{"compound": "BeSiN2", "space_group": "I-42d", "method": "ML-HSE06 hybrid DFT", "electronic part of the relative permittivity (εel)": 4.25}
{"compound": "TiOF", "space_group": "Pmmn", "method": "ML-r2SCAN+U+rVV10 and HSE06", "electronic part of the relative permittivity (εel)": 3.48}
{"compound": "monoclinic Cl3F9K2Pb4Tl2", "space_group": "P2/c, #13", "method": "ML-r2SCAN and r2SCAN+rVV10", "electronic part of the relative permittivity (εel)": 3.37}
{"compound": "orthorhombic FGdO15Zr7", "space_group": "Ibca, #73", "method": "ML-r2SCAN meta-GGA", "electronic part of the relative permittivity (εel)": 4.52}
{"compound": "monoclinic BaCaH13Y3", "space_group": "Cc, #9", "method": "ML-HSE06 hybrid DFT", "electronic part of the relative permittivity (εel)": 4.85}
{"compound": "tetragonal La2MgO4", "space_group": "I4/mmm, #139", "method": "ML-HSE06 hybrid DFT", "electronic part of the relative permittivity (εel)": 4.16}
{"compound": "rhombohedral FeNiSb2Zr2", "space_group": "R3m, #160", "method": "ML-HSEsol", "electronic part of the relative permittivity (εel)": 17.5}
{"compound": "cubic CdCu3O12Si4", "space_group": "Im-3, #204", "method": "ML-r2SCAN and HSE06", "electronic part of the relative permittivity (εel)": 4.14}
{"compound": "orthorhombic Ag10IrO20Sn2W3", "space_group": "Pmn2_1, #31", "method": "ML-r2SCAN meta-GGA", "optical dielectric constant calculated with r2SCAN": 5.84}
{"compound": "orthorhombic F11FeSn2", "space_group": "Ibam, #72", "method": "ML-HSE06 hybrid DFT", "electronic part of the relative permittivity (εel)": 2.30}
{"compound": "LuAl3C3", "space_group": "P63/mmc", "method": "ML-HSE06 hybrid DFT", "electronic part of the relative permittivity (εel)": 9.1}
{"compound": "trigonal HfO6SeZn", "space_group": "P-31c, #163", "method": "ML-HSE06 hybrid DFT", "electronic part of the relative permittivity (εel)": 4.05}
{"compound": "orthorhombic CaCl4INa", "space_group": "Pnma, #62", "method": "ML-HSEsol", "electronic part of the relative permittivity (εel)": 2.96}
{"compound": "orthorhombic LuO3Tm", "space_group": "Pnma, #62", "method": "ML-r2SCAN meta-GGA", "optical dielectric constant calculated with r2SCAN": 4.11}
{"compound": "triclinic C10H14N2O5", "space_group": "P1, #1", "method": "ML-r2SCAN meta-GGA", "electronic part of the relative permittivity (εel)": 2.55}
{"compound": "monoclinic Ge8NaO46Sr8TaTi10", "space_group": "C2/m, #12", "method": "ML-HSE06, on the structure from r2SCAN", "HSE06 electronic dielectric constant": 4.77}
{"compound": "monoclinic Mg2O4Ti", "space_group": "C2/m, #12", "method": "ML-HSE06 hybrid DFT", "electronic part of the relative permittivity (εel)": 3.53}
{"compound": "monoclinic BaF2O3Se", "space_group": "Pm, #6", "method": "ML-r2SCAN meta-GGA", "electronic part of the relative permittivity (εel)": 2.55}
{"compound": "orthorhombic FeNbO5Sc", "space_group": "P2_12_12_1, #19", "method": "ML-r2SCAN meta-GGA", "electronic part of the relative permittivity (εel)": 5.59}
{"compound": "monoclinic BiGaIr2S6", "space_group": "P2_1/m, #11", "method": "ML-HSE06 hybrid DFT", "electronic part of the relative permittivity (εel)": 9.8}
{"compound": "orthorhombic Ga2S3SeSr", "space_group": "Fddd, #70", "method": "ML-r2SCANh", "electronic part of the relative permittivity (εel)": 4.86}
{"compound": "triclinic HIMo4O15Sr3", "space_group": "P-1, #2", "method": "ML-HSE06 hybrid DFT", "electronic part of the relative permittivity (εel)": 3.48}
{"compound": "rhombohedral BaO4Zn3", "space_group": "R-3, #148", "method": "ML-HSE06, on the structure from r2SCAN", "electronic part of the relative permittivity (εel)": 3.77}
{"compound": "BaCoBr4", "space_group": "I41/amd", "method": "ML-r2SCAN+U+rVV10 and HSE06", "electronic part of the relative permittivity (εel)": 3.12}
{"compound": "monoclinic NbO4Y", "space_group": "C2/c, #15", "method": "ML-r2SCAN meta-GGA", "electronic part of the relative permittivity (εel)": 4.52}
{"compound": "orthorhombic BeCaDy2O5", "space_group": "Pnma, #62", "method": "ML-r2SCAN meta-GGA", "optical dielectric constant calculated with r2SCAN": 3.97}
{"compound": "orthorhombic Li2PdS2", "space_group": "Pnnm, #58", "method": "ML-HSE06, on the structure from r2SCAN+rVV10", "HSE06 electronic dielectric constant": 6.54}
{"compound": "cubic AcGaO6SrZr", "space_group": "F-43m, #216", "method": "ML-PBE0", "electronic part of the relative permittivity (εel)": 4.11}
{"compound": "PtSnSe", "space_group": "P213", "method": "ML-HSE06, on the structure from r2SCAN+rVV10", "HSE06 electronic dielectric constant": 19.8}
{"compound": "orthorhombic MoO24P6Zn6", "space_group": "Amm2, #38", "method": "ML-r2SCAN meta-GGA", "electronic part of the relative permittivity (εel)": 2.95}
{"compound": "monoclinic O3RaZn2", "space_group": "P2_1/c, #14", "method": "ML-HSE06 hybrid DFT", "electronic part of the relative permittivity (εel)": 3.76}
{"compound": "triclinic CoF5MgS", "space_group": "P-1, #2", "method": "ML-r2SCAN+U and HSE06", "electronic part of the relative permittivity (εel)": 2.47}